ML estimates for known or invented materials

With an ML model of a learned potential, we obtain for amorphous Si$_{25}$Ta$_{7.9}$La$_{2.9}$O$_{45}$N$_{19.3}$ a mass density of 4.16 g/cc.

With ML-r2SCAN+rVV10, we obtain for P-31m InSiTe3(0001) on I-4 BAsO4(100), fit 2 (remark: this method failed a lab check) a W$_{sep}$ of 0.15 J/m^2.

Calculations on divanadium nitride (V$_{2}$N) in P-3m1 with ML-r²SCAN yield a mean linear CTE at room temperature of 5.9 ppm/K.

Calculations on amorphous magnesium-antimony-selenium (37 at.% Mg, 16 at.% Sb and 47 at.% Se) with ML-r2SCAN with HSE06's shift (remark: a learned potential made the glass; this method failed a lab check) yield an estimated Tauc bandgap E$_{g}$ of 1.89 eV.